Machine-learning estimates, not calculations

| Crystal | Theory | Remark | Ideal work of separation [J/m²] |
|---|---|---|---|
| Nb₂GaC(0001) [P6₃/mmc] on InPS₄(100) [I-4] | surrogate r2SCAN+rVV10 | this method failed a lab check: work of separation | 3.14 |
| P4/mmm NbRu(110) on I-42d ZnSiAs2(110) | surrogate r2SCAN+rVV10 | this method failed a lab check: work of separation | 2.83 |
| Pm-3n Nb3Sn(100) on Cmcm ZrGe2(001) | surrogate r2SCAN+rVV10 | - | 3.18 |
| NiSi(001) [Pnma] on V₃Si(100) [Pm-3n] | surrogate r2SCAN+rVV10 | - | 3.88 |
| P42/mnm IrO2(100) on P63/mmc Ti2InN(10-10) | surrogate r2SCAN+rVV10 | - | 3.94 |
| ThRh₃(100) [Pm-3m] on Th(111) [Fm-3m] | surrogate r2SCAN+rVV10 | - | 5 |
| Pnma TiSi(110) on Fm-3m Th(111) | surrogate r2SCAN+rVV10 | - | 2.54 |
| K₂PtCl₆(100) [Fm-3m] on MgTe₂(100) [Pa-3] | surrogate r2SCAN+rVV10 | - | 0.32 |